# Machine-learning estimates for possibly hypothetical materials (not first-principles results)

[ML-r²SCAN] CaNd2MnS5 [No. 140], at 300 K: lattice thermal conductivity κ_pure of isotopically pure material = 1.06 W/m-K
[ML-r²SCAN] Sr2Pt3O8 [No. 12], at 300 K: lattice thermal conductivity κ_pure of isotopically pure material = 14.9 W/m-K
[ML-r²SCAN+rVV10] Rb2LiNbS4 [No. 70], at 300 K: lattice thermal conductivity κ_pure of isotopically pure material = 0.54 W/m-K
[ML-r²SCAN] Mg2YO2(BO3) [No. 10], temperature: 300: isotopically pure average lattice thermal conductivity at room temperature (r2SCAN, BTE) = 6.1 W/m-K
[ML-r²SCAN+rVV10] Hf3Th2Se25 [P63mc], at 300 K: lattice thermal conductivity κ_pure of isotopically pure material = 0.56 W/m-K
[ML-r²SCAN+U] PtPo7O16 [C2], at 300 K: lattice thermal conductivity κ_pure of isotopically pure material = 1.55 W/m-K
[ML-r²SCAN] Ga2Sn2O5 [No. 2]: isotopically pure average lattice thermal conductivity at room temperature (r2SCAN, BTE) = 3.24 W/m-K
[ML-r²SCAN+rVV10] C8H10BLiO10 [No. 2], at 300 K: lattice thermal conductivity κ_pure of isotopically pure material = 1.38 W/m-K